Surrogate-model predictions

compound; space group; case; theory; remark; result
HfO2; Pca21; Ca on Hf's site next to Nb on Hf's site; ML-hybrid DFT (HSE06); shallow levels aren't counted; transition level above valence band (-1/-2) 4.2 eV
θ-Al2O3; -; diffusion of the Cl_O-V_O complex, -1 charge state; surrogate DFT (r2SCAN); -; migration barrier 4.75 eV
4H-SiC; -; interstitial W diffusion, +2 charge state; ML-estimated hybrid DFT (HSE06); -; migration barrier 2.63 eV